Machine-learning estimates, not calculations

4H-silicon carbide, Zn_C-Cl_C pair
functional: estimated HSE06
remark: shallow levels aren't counted
transition level ε(2+/+) measured down from the CBM: 2.43 eV

A-type lanthana, Sr_La-C_La pair
functional: surrogate HSE06
remark: shallow levels aren't counted
transition level ε(4-/6-) measured down from the CBM: 0.81 eV

beta-Si3N4 in P63/m, Na on Si's site next to Sn on Si's site
functional: estimated HSE06
remark: shallow levels aren't counted
transition level ε(0/-) measured down from the CBM: 4.84 eV

monoclinic hafnia in P21/c, #14, K_i-Ti_Hf pair
functional: ML-predicted HSE06
remark: shallow levels aren't counted
transition level ε(0/-) measured down from the CBM: 0.76 eV